Estimated by a model fitted to DFT

## hexagonal Tc(0001)/tetragonal W5Si3(110)
ML-predicted r²SCAN+rVV10 results
work of separation: 5.27 J/m²

## hexagonal La(0001)/orthorhombic Y4C5(110)
ML-predicted r²SCAN+rVV10 results
work of separation: 2.05 J/m²

## L12 VIr3(100)/hexagonal ScTe(10-11)
ML-predicted r²SCAN+rVV10 results
work of separation: 3.76 J/m²

## cubic YIr2(110)/hexagonal Zn(0001)
ML-predicted r²SCAN+rVV10 results
work of separation: 3.31 J/m²

## Fddd RuAl2(111) on Pnma GaO2H(100)
ML-predicted r²SCAN+rVV10 results
work of separation: 1.42 J/m²

## Pnma Cr3C2(101) on P42/mnm IrO2(100)
ML-predicted r²SCAN+rVV10 results
work of separation: 3.82 J/m²

## tetragonal NbP(001)/fcc Rh(100)
ML-predicted r²SCAN+rVV10 results
work of separation: 5.17 J/m²

## cubic KHgF3(110)/cubic SiC2N4(110)
ML-predicted r²SCAN+rVV10 results
work of separation: 0.46 J/m²

## hexagonal GaS(0001)/cubic Ge(111)
ML-predicted r²SCAN+rVV10 results
work of separation: 0.34 J/m²

## Pnma NiGe(001) on Fm-3m KBr(100)
ML-predicted r²SCAN+rVV10 results
remark: this method failed a lab check: work of separation
work of separation: 0.33 J/m²

## P63/mmc Ti3Al(0001) on R-3m BaGeF6(01-12)
ML-predicted r²SCAN+rVV10 results
remark: this method failed a lab check: work of separation
work of separation: 1.33 J/m²

## hexagonal WC(10-10)/trigonal MgBr2(0001)
ML-predicted r²SCAN+rVV10 results
remark: this method failed a lab check: work of separation
work of separation: 0.31 J/m²

## P-3m1 SrMg2N2(0001) on P63mc AlN(0001)A
ML-predicted r²SCAN+rVV10 results
work of separation: 2.39 J/m²

## Ru(0001)/V2C(111) (ζ-Fe2N type) interface
ML-predicted r²SCAN+rVV10 results
remark: this method has passed no lab check, and failed one on pairs that react
work of separation: 4.45 J/m²

## tetragonal Ta5Si3(110)/cubic PdCu3(110)
ML-predicted r²SCAN+rVV10 results
work of separation: 4.59 J/m²

## cubic LaRu2(100)/cubic GaAs(110)
ML-predicted r²SCAN+rVV10 results
remark: this method failed a lab check: work of separation
work of separation: 2.03 J/m²

## P-6m2 NbN(10-10) on Fm-3m BaS(100)
ML-predicted r²SCAN+rVV10 results
remark: this method failed a lab check: work of separation
work of separation: 0.65 J/m²

## Cd(0001)/Sr-terminated SrHfO3(101) (orthorhombic perovskite type) interface
ML-predicted r²SCAN+rVV10 results
remark: this method failed a lab check: a work of adhesion's change between two substrates
work of separation: 0.68 J/m²

## I4/m Nb4N5(100) on Ccce AuSn4(010)
ML-predicted r²SCAN+rVV10 results
work of separation: 1.28 J/m²

## hexagonal Zr5Si3(10-10)/fcc Pt(100)
ML-predicted r²SCAN+rVV10 results
work of separation: 5.84 J/m²

## fcc Pb(100)/trigonal GaAsO4(01-12)
ML-predicted r²SCAN+rVV10 results
remark: this method failed a lab check: work of separation
work of separation: 0.73 J/m²

## Pm-3m HfRu(110) on P6/mmm YGa2(0001)
ML-predicted r²SCAN+rVV10 results
work of separation: 3.12 J/m²

## Imm2 Cu2GeTe3(010) on Fd-3m YNi2(111)
ML-predicted r²SCAN+rVV10 results
work of separation: 2.46 J/m²

## orthorhombic Cu3Sn(001)/fluorite-type HgF2(111)
ML-predicted r²SCAN+rVV10 results
remark: this method failed a lab check: work of separation
work of separation: 1.32 J/m²

## rutile CoF2(100)/cubic PbS(100)
ML-predicted r²SCAN+rVV10 results
work of separation: 0.35 J/m²

## Fm-3m SrF2(111) on P-3m1 SrMg2Bi2(0001)
ML-predicted r²SCAN+rVV10 results
work of separation: 0.64 J/m²

## TaN(11-20) (P-62m)/β-Mo2N(001)
ML-predicted r²SCAN+rVV10 results
work of separation: 3.77 J/m²

## rhombohedral Y2C(0001)/orthorhombic BaSiO3(001)
ML-predicted r²SCAN+rVV10 results
remark: this method failed a lab check: work of separation
work of separation: 0.74 J/m²

## cubic MgRh2O4(100)/monoclinic BiSe2(100)
ML-predicted r²SCAN+rVV10 results
work of separation: 1.45 J/m²

## I4/mcm CuAl2(211) on P-4m2 AlInP2(112) [zincblende (110)]
ML-predicted r²SCAN+rVV10 results
remark: this method failed a lab check: work of separation
work of separation: 1.31 J/m²

## P63/mmc Zr2InN(0001) on R-3m NaLuS2(0001)
ML-predicted r²SCAN+rVV10 results
remark: this method failed a lab check: work of separation
work of separation: 0.54 J/m²

## Im-3m Ir3Ge7(110) on I-42d ZnSnSb2(110)
ML-predicted r²SCAN+rVV10 results
remark: this method failed a lab check: work of separation
work of separation: 1.51 J/m²